# ML estimates (not simulated directly)

When monolayer arsenene on a NiSi2(111) electrode is calculated with ML-r2SCAN+rVV10, the unrelaxed work of adhesion is 0.73 J m-2.
When BiF5Zn (space group C2/c) is calculated with ML-hybrid DFT (HSE06), the electronic part of the relative permittivity (ε_el) is 2.53.
When the junction between In0.6875Ga0.3125P0.9375Sb0.0625 and CdSSe (Se fraction 0.25), strained to CdS (110) is calculated with ML-HSE06 + SOC (remark: this method failed a lab check), the E_v(In0.6875Ga0.3125P0.9375Sb0.0625) - E_v(CdS0.75Se0.25) is 0.94 eV.
We ran ML-r2SCAN with HSE06's shift on Se-Sb-Te glass (32 at.% Sb and 12 at.% Te, balance Se) (remark: a learned potential made the glass; this method failed a lab check) and found that its estimated Tauc-plot optical bandgap is 1.07 eV.